These calculated values have been blurred a little, so none is exact

α-quartz GeO2, interstitial C diffusion, neutral charge state
functional: approximate DFT (r2SCAN)
migration barrier (along [0 0 1]): 2.87 eV

GaSb (F-43m), P migration by the interstitial mechanism, zinc-blende, charge -1
functional: approximate hybrid DFT (HSE06)
remark: The final single points moved r2SCAN's barrier by +0.25 eV, so it depends on the k-points, or on which electronic state a run finds
migration barrier (in all three dimensions): 0.92 eV

CaF2 (Fm-3m), Zr migration by the interstitial mechanism, fluorite-type, charge +4
functional: approximate DFT (r2SCAN)
remark: 2 of the search's elastic bands or relaxations gave no result, which could hide a lower path; In r2SCAN a form with the displaced host atom further from the guest, or the host further rearranged, lies up to 0.8 eV below the lowest compact form; The r2SCAN search in 324 sites also met a path whose top is at only about 2.4 eV; The lowest form's or the saddle's largest moves, in the smaller cell and then in HSE06, add up to over 0.8 Å, so HSE06's value is less sure
migration barrier (in all three dimensions): 2.86 eV

zinc blende ZnS, interstitial Al diffusion, 1+ charge state
functional: approximate DFT (r2SCAN)
migration barrier (in all three dimensions): 0.55 eV